Neural-network predictions for possibly hypothetical materials (not first-principles results)

When MgSc3Te2 (P63cm) is calculated with ML-r2SCAN+rVV10, the 13 component of the elastic stiffness tensor in Voigt notation is 38 GPa.